Values estimated by a neural network (not first-principles results)

With ML-r²SCAN, we obtain for the Ba-Ca-Au compound Ba$_2$CaAu$_3$ (space group P4/mmm, #123) an intraband plasma frequency of 4.7 eV.
With ML-r²SCAN, we obtain for Ca$_2$GaSi$_3$ (calcium gallium silicide) (space group Pmm2, #25) an intraband plasma frequency of 4.7 eV.
With ML-r²SCAN, we obtain for YZrTaP$_2$ (yttrium zirconium tantalum phosphide) (space group I-4m2, #119) an intraband plasma frequency of 3.6 eV.
Calculations on the Zr-Mo-Ni compound ZrMoNi$_4$ (space group Pbam, #55) with ML-r²SCAN yield an intraband plasma frequency of 3.2 eV.
With ML-r2SCAN+rVV10, we obtain for SrY$_5$Se$_6$ (strontium yttrium selenide) (space group C2/m, #12) an intraband plasma frequency of 4.6 eV.
Calculations on Fe$_4$Co$_8$Ga$_3$Si (iron cobalt gallium silicide) (space group R-3m, #166) with ML-r²SCAN yield an intraband plasma frequency of 5.5 eV.
With ML-r²SCAN, we obtain for the Ni-Co-Al compound NiCo$_2$Al$_6$ (space group P-62m, #189) an intraband plasma frequency of 4.6 eV.
With ML-r²SCAN, we obtain for the Sr-Ag-Bi compound Sr$_2$AgBi$_2$ (space group P2$_1$/c, #14) an intraband plasma frequency of 1.2 eV.
With ML-r²SCAN, we obtain for the Hf-Mg-Pd-Au compound HfMg$_2$Pd$_2$Au$_4$ (space group P2/c, #13) an intraband plasma frequency of 4.4 eV.
Calculations on AgGeMg$_4$ (space group F-43m, #216) with ML-r²SCAN yield an intraband plasma frequency of 4.7 eV.
Calculations on the La-Cu-Pd compound La$_2$Cu$_7$Pd$_3$ (space group Cmmm, #65) with ML-r²SCAN yield an intraband plasma frequency of 4.0 eV.
Calculations on Ba$_5$Cr$_2$Al$_2$Ge$_4$H$_5$F (space group I-4m2, #119) with ML-r2SCAN, from the Fermi surface yield a ⟨ω$_p$⟩ of 1.2 eV.
Calculations on the La-Zr-Ni compound LaZrNi$_6$ (space group P4/mmm, #123) with ML-r²SCAN yield an intraband plasma frequency of 3.2 eV.
Calculations on Sr2PdAg3 (space group Im-3m) with ML-r²SCAN yield an intraband plasma frequency of 4.2 eV.
Calculations on Y$_2$Cu$_5$SiNi$_4$Au$_3$ (space group P-3m1, #164) with ML-r²SCAN yield an intraband plasma frequency of 4.2 eV.
With ML-r²SCAN, we obtain for the La-Y-Hf-Al compound La$_3$Y$_5$Hf$_{10}$Al$_{12}$ (space group P321, #150) an intraband plasma frequency of 2.0 eV.
Calculations on Ba4Ga3Sn13Ir (space group C2/m) with ML-r²SCAN yield an intraband plasma frequency of 2.9 eV.
Calculations on ErMnB (erbium manganese boride) (space group Pmma, #51) with ML-r²SCAN yield an intraband plasma frequency of 2.6 eV.
With ML-r²SCAN, we obtain for U$_4$ZrTe$_2$ (uranium zirconium telluride) (space group Immm, #71) a r2SCAN plasma frequency of 2.3 eV.
Calculations on the Ag-Au-Ga compound Ag$_4$Au$_3$Ga (space group C2/m, #12) with ML-r²SCAN yield an intraband plasma frequency of 7.1 eV.
Calculations on La$_2$Th$_2$GeC$_3$ (space group I4mm, #107) with ML-r2SCAN, from the Fermi surface yield a ⟨ω$_p$⟩ of 2.6 eV.
Calculations on Ti2W8Fe5 (space group P42/mnm) with ML-r²SCAN yield an intraband plasma frequency of 2.3 eV.
With ML-r²SCAN, we obtain for Mg2RhAs (space group P63/mmc) an intraband plasma frequency of 4.5 eV.
Calculations on Sc$_3$Y$_4$S$_8$ (scandium yttrium sulfide) (space group C2/m, #12) with ML-r²SCAN yield an intraband plasma frequency of 4.3 eV.